Calculated results with some random noise added

approximate HSE06 run on cubic diamond (C), S–As complex (SC–AsC) (remark: As_C–S_C(0) has rearranged away from the named sites; the host may rearrange around As_C–S_C(0); As_C–S_C(-1) has rearranged away from the named sites; the host may rearrange around As_C–S_C(-1)) finished: trap level Et − Ev (-1/0) = 2.75 eV
approximate HSE06 run on monoclinic HfO2 (P2_1/c, #14), Lu–La complex (LuHf–LaHf) (remark: the host may rearrange around La_Hf–Lu_Hf(0)) finished: trap level Et − Ev (-2/0) = 1.21 eV
approximate HSE06 run on zinc-blende AlAs (F-43m), Si on Al's site next to Te on As's site finished: trap level Et − Ev (0/+2) = 1.62 eV
approximate HSE06 run on c-BN, vacancy–Mg complex (VB–MgB) (remark: Mg_B–v_B(0) can rearrange into a lower defect; Mg_B–v_B can rearrange into a lower defect) finished: trap level Et − Ev (-1/0) = 1.69 eV
approximate HSE06 run on 4H-SiC, vacancy–N complex (VSi–NC) (remark: N_C–v_Si can rearrange into a lower defect) finished: trap level Et − Ev (0/+1) = 0.23 eV
approximate HSE06 run on HfZrO4 (Pc, #7), W–Sr complex (WHf–SrHf), long-range-ordered alloy (remark: the host may rearrange around Sr_Hf–W_Hf(+3); the host may rearrange around Sr_Hf–W_Hf(+2)) finished: trap level Et − Ev (+2/+3) = 0.2 eV
approximate HSE06 run on cubic Y2O3, Ge–F complex (GeY–FO) (remark: some electrons of F_O–Ge_Y(-4) may be the host's own; the host may rearrange around F_O–Ge_Y(-4)) finished: trap level Et − Ev (-4/-2) = 5.43 eV
approximate HSE06 run on GaN, vacancy on the Ga sublattice (VGa) finished: trap level Et − Ev (-2/-1) = 1.98 eV
approximate HSE06 run on wurtzite AlN (P63mc), Zn on Al's site next to interstitial H finished: trap level Et − Ev (0/+1) = -0.17 eV
approximate HSE06 run on diamond cubic Si (Fd-3m), Al on Si's site next to a vacancy of Si finished: trap level Et − Ev (-1/0) = 0.99 eV
approximate HSE06 run on baddeleyite (ZrO2), Sc–Mg complex (ScZr–MgZr) finished: trap level Et − Ev (-3/-1) = 1.62 eV
approximate HSE06 run on bixbyite In2O3, Zn–Al complex (ZnIn–AlIn) finished: trap level Et − Ev (-1/0) = 1.6 eV